Neither calculated nor measured, every value below is a machine-learned model's estimate of what the named method would find. Some random noise has been added.

For Bi at a site normally held by C and an extra Pd atom between lattice sites on neighbouring sites in 4H-SiC, the neutral complex binding energy at the estimated HSE06 level of theory is 0.97 eV.
In this work, the binding energy (energy released when two neutral defects form a neutral pair) for Pt at a site normally held by Ge and H at a site normally held by Si in adjacent positions in the SiGe lattice at the estimated HSE06 level is about 1.71 eV.
Note that the estimated HSE06 neutral-pair binding energy for SiGe, ordered as zinc blende (the real alloy is random) with the Pt interstitial sitting right next to Co occupying one Ge site is 1.9 eV.
According to estimated r2SCAN, the solute segregation energy (energy with the dopant at its preferred interface site less that with it in the semiconductor) for an interstitial Ru atom at the Hf3Rh5/Ge(001) interface (remark: an idealized interface) equals -2.64 eV.
For a system consisting of the 1NN complex of an extra Zn atom between lattice sites with a single Hf interstitial in SiGe (F-43m) (remark: all defects neutral), the estimated HSE06 pair binding energy is 1.0 eV.
Estimated r2SCAN | the Sn_Si substitutional defect at the interface of Ga on Si(001) (remark: an idealized interface) | interfacial dopant segregation energy | -0.2 eV
With estimated HSE06, the neutral-pair binding energy (positive when the pair is more stable than its separate neutral parts) for interstitial Hf directly beside substitutional Al on the Ge site in SiGe, ordered as zinc blende (the real alloy is random) is about 1.8 eV.
[estimated HSE06] The binding energy (neutral pair relative to its separate neutral parts, positive if bound) for the 1NN complex of Co at a site normally held by In with the Na interstitial in InP (F-43m) is about 0.4 eV.
The estimated HSE06 number for the binding energy (drop in energy from two distant neutral defects to one neutral pair) of a defect pair in bulk 2H-MoS2 with the Ag_i defect next to La occupying one Mo site is about 1.57 eV.
For the total association energy (energy released when the vacancy and all dopants come together, all species neutral) of a cluster of two In and two P substituted next to a vacancy in Ge, estimated HSE06 yields 4.72 eV.
The estimated HSE06 result for the defect binding energy (pair and separate parts all uncharged, positive means bound) of bixbyite In2O3 containing the Pt-on-In substitution and a vacancy left by a missing O atom as nearest neighbours is 0.11 eV.
For reference, the estimated HSE06 interstitial binding energy (relative to the existing neutral cluster and a distant neutral interstitial, positive if bound) for Ge containing an extra H atom between lattice sites attached to a complex of one vacancy and four Sb on adjoining lattice sites is 1.0 eV.
